# Neural-network predictions for possibly hypothetical materials (not first-principles results)

According to an ML model of a dielectric-dependent hybrid + SOC, a SrZrO$_3$/PbSnO$_3$ heterostructure on a (001) KTa$_{0.25}$Nb$_{0.75}$O$_3$ substrate (remark: this method failed a lab check) has a conduction band discontinuity ΔE$_c$ (positive if higher in PbSnO$_3$) of -1.8 eV.

At the ML model of a dielectric-dependent hybrid + SOC level, a SrHfO$_3$/Sr$_{0.5}$Ba$_{0.5}$HfO$_3$ heterostructure on a (001) LaInO$_3$ substrate (remark: this method failed a lab check) shows a conduction band discontinuity ΔE$_c$ (positive if higher in Ba$_{0.5}$Sr$_{0.5}$HfO$_3$) of -0.3 eV.

At the ML model of a dielectric-dependent hybrid + SOC level, a BaTi$_{0.75}$Zr$_{0.25}$O$_3$/Pb$_{0.5}$Sr$_{0.5}$ZrO$_3$ heterostructure on a (001) SrTiO$_3$ substrate (remark: this method failed a lab check) shows a conduction band discontinuity ΔE$_c$ (positive if higher in Sr$_{0.5}$Pb$_{0.5}$ZrO$_3$) of 1.6 eV.

According to an ML model of a dielectric-dependent hybrid + SOC, a β-Ga$_{1.75}$In$_{0.25}$O$_3$/β-AlGa$_{0.75}$In$_{0.25}$O$_3$ heterostructure on a (010) β-Ga$_2$O$_3$ substrate (remark: this method failed a lab check) has a conduction band discontinuity ΔE$_c$ (positive if higher in β-AlIn$_{0.25}$Ga$_{0.75}$O$_3$) of 0.9 eV.